ML-DFT (r2SCAN) gives PtAu15 (P-6m2) a plasma frequency of 7.26 eV.

ML-DFT (r2SCAN) gives La4TlCu6Au5 (Fmmm) a plasma frequency of 3.44 eV.

ML-DFT (r2SCAN) predicts that Sm2TiGaCu2S7 (P-1) has an electronic permittivity of 8.9.

ML-RPBE gives the (010) surface of TiTaSi (Fmmm) an adsorption energy of CO by RPBE of -2.49 eV.

ML-DFT (r2SCAN) gives Zr in hcp Co at 600 K a free energy of segregation to grain boundaries of -0.90 eV.

an ML model of the study of adsorption in HSE06 (starting from r²SCAN's structures) gives the (110) surface of C5H12N2O (C2/c) an adsorption energy of H by HSE06 of 1.16 eV.

ML-r²SCAN+rVV10 gives a-Si27.5P3.6Ge1.6O67.3 (remark: a learned potential made the glass) a Young's modulus of 63 GPa.

ML-HSE06 with spin–orbit coupling predicts that the In0.75Al0.1875Ga0.0625As0.75Sb0.25/In0.5Ga0.5As0.4375Sb0.5625 heterojunction on In0.125Al0.875Sb(001) (remark: this method failed a lab check) has an electron barrier from the first layer into the second of 0.08 eV.

ML-hybrid DFT (HSE06) predicts that Cs3Ba2USe6 (C2/m) has a formation energy of -1.74 eV per atom.

ML-DFT (r2SCAN) gives the (110) surface of Ni2AgBi5Pt3 (Fm-3m) a surface energy of 0.65 J/m².

ML-r²SCAN+rVV10 gives amorphous Ga44Ge18S38 (remark: a learned potential made the glass) a density of 4.19 g/cm³.

ML-HSE06 with spin–orbit coupling gives the Si1−xGex (x = 0.03125)/Si1−xGex (x = 0.28125) heterojunction on Si0.875Sn0.125(001) (remark: this method failed a lab check) a hole barrier from the first layer into the second of -0.12 eV.